RbC4O3N2H4Br (P21/c, No. 14) by ML-r²SCAN => n_max − n_min 0.208
Sb2PdO4 (P4/ncc, No. 130) by ML-HSE => n_max − n_min 0.074
CaLa2Zn3O7 (I-4, No. 82) by ML-HSE => n_max − n_min 0.016
NiIn2O4 (Imma, No. 74) by ML-r2SCAN, of the electrons alone, at long wavelengths => n_max − n_min 0.043
Fr3Bi2Cl9 (P-3m1, No. 164) by ML-r2SCAN and r2SCAN+rVV10 => n_max − n_min 0.008
Na9Ni2GeO12 (P2/c, No. 13) by ML-r²SCAN => n_max − n_min 0.483
Ba4Zn2SbRuO12 (Amm2, No. 38) by ML-HSE => n_max − n_min 0.211
ordered Zn0.5Hg0.5Te0.375Se0.125S0.5 (R3m, No. 160) by ML-HSE => n_max − n_min 0.135
CaMg29Ta3Ga3O42 (P2/c) by ML-r²SCAN => n_max − n_min 0.021
KLiMnO2 (C2/m) by ML-HSE => n_max − n_min 0.055
Ga2Se5 (Imma) by ML-HSE => n_max − n_min 0.869
Mg2Bi2O5 (P21/c, No. 14) by ML-r²SCAN => n_max − n_min 0.176
LiTaWO6 (R3, No. 146) by ML-r2SCAN, of the electrons alone, at long wavelengths => n_max − n_min 0.055
LiAmGa3Br3O5 (P21, No. 4) by ML-HSE => n_max − n_min 0.041
Na2TiO3 (Cmc21, No. 36) by ML-r²SCAN => n_max − n_min 0.085
YGa3(BO3)4 (yttrium gallium borate) (R32, No. 155) by ML-HSE => n_max − n_min 0.081